Predictions of a model fitted to DFT for known or invented materials.

[ML-r2SCAN meta-GGA] Ti6MnGe (P-6m2): estimated band gap Eg = 0.00 eV
[ML-r2SCAN+rVV10] MgZn2Se3 (Cc), temperature: 300: direction-averaged phonon thermal conductivity of the isotopically pure crystal at room temperature from the Boltzmann transport equation with r2SCAN = 12.1 W m⁻¹ K⁻¹
[ML-r2SCAN meta-GGA] amorphous Al2O3 with a largely disordered PtCd overlayer (remark: a learned potential made the glass; this method failed a lab check): metal gate effective work function = 4.59 eV
[ML-DFT (PBEsol)] NaHg2 (P6/mmm): estimated band gap Eg = 0.00 eV
[ML-r2SCAN+rVV10 with HSE06 band edges] Tl(0001) on KCl(001) (rock salt structure): n-type barrier height = 2.54 eV
[ML-r2SCAN meta-GGA] Pd5Sn4Fe13Ho2La6 (Ibam): free-carrier plasma frequency = 1.67 eV
[ML-r2SCAN meta-GGA] (10-1)-oriented SnIn2O4 surface (P2_1/c): E_surf = 0.60 J m⁻²
[ML-r2SCAN meta-GGA] Rh2AgIn3 (P4/mmm): bulk modulus = 132 GPa
[ML-r2SCAN+rVV10 with HSE06 band edges] 1L BiOI/NiSi2(110) interface (remark: this method failed a lab check): n-type barrier height = -0.22 eV
[ML-r2SCAN meta-GGA] Pt6Pd2In3Zn (Fm-3m): shear elastic modulus = 43.3 GPa
[ML-RPBE] (211)-oriented Cu4ZnGe surface (F-43m): adsorption energy of CO calculated with the RPBE functional = -0.66 eV
[ML-r2SCAN+rVV10] RbO(001)/BaSnO3(100), fit 2 (remark: this method failed a lab check): work of separation = 0.69 J m⁻²
[ML-r2SCAN+rVV10] PtNiTe4 (P2/m): free-carrier plasma frequency = 4.16 eV
[ML-r2SCAN+rVV10] Y8Ge3Se3S (R-3m): bulk modulus = 72 GPa
[an ML model of a learned potential] Te0.6Ga0.16Se0.15S0.09 glass: mass density = 5.20 g/cm³
[ML-r2SCAN meta-GGA] (102)-oriented Sn2AgK3O6 surface (P2_1): E_surf = 0.59 J m⁻²
[ML-HSE06 + SOC] In0.25Ga0.75Sb/In0.375Al0.5Ga0.125As on GaSb(110) (remark: this method failed a lab check): barrier height for holes going from In0.25Ga0.75Sb to In0.375Al0.5Ga0.125As = 0.79 eV
[ML-r2SCAN meta-GGA] amorphous SiO2 with a Sc3Si overlayer (remark: a learned potential made the glass; this method failed a lab check): metal gate effective work function = 3.35 eV
[ML-HSE06 hybrid DFT] amorphous Ge22As15S63 (remark: a learned potential made the glass): estimated gap without tail states = 2.97 eV
[ML-r2SCAN with HSE06 band edges] film of MgEr on GaN(10-10) (remark: this method failed a lab check; 4f levels left out): n-type barrier height = 0.74 eV
[ML-r2SCAN meta-GGA] CaBi2SiO6 (P21/m), (001) surface: IP = 5.12 eV
[ML-r2SCAN+rVV10 with HSE06 band edges] Pnma LaAsTe(001) on I-42d CuGaS2(110): barrier height for holes going from LaAsTe to CuGaS2 = 0.90 eV
[ML-HSE06 hybrid DFT] cadmium germanium diarsenide (CdGeAs2) (I-42d), substitutional Cr impurity at the Cd site (Cr_{Cd}) (remark: further charges may be stable): acceptor ionization energy (0/-) = 0.59 eV
[ML-HSE06 hybrid DFT] thorium oxide (ThO2) (I4_1/amd): high-frequency relative permittivity = 3.97